Output of a DFT surrogate for known or invented materials

Crystal	Symmetry	System	Theory	Remark	Transition level below conduction band (0/-1) [eV]
ordered ZnTe$_{0.5}$S$_{0.5}$	P$\bar{4}$m2	S$_{\mathrm{Zn}}$	ML-HSE06 hybrid DFT	further charges may be stable	0.8
ScTaO4	Pnc2	N on O's site	ML-r²SCAN with HSE06 band edges	further charges may be stable	3.4
VTe$_{2}$	R3m	Te$_{\mathrm{i}}$	ML-HSE06 hybrid DFT	further charges may be stable	0.2
SnBeAsP	I2$_{1}$2$_{1}$2$_{1}$	O$_{\mathrm{As}}$	ML-r²SCAN with HSE06 band edges	further charges may be stable	1.0